Estimated by a model fitted to DFT

Crystal; Theory; Work of separation [J/m²]
C2/m As2Te3(001) on R-3m RbHoSe2(0001); ML-predicted r²SCAN+rVV10; 0.31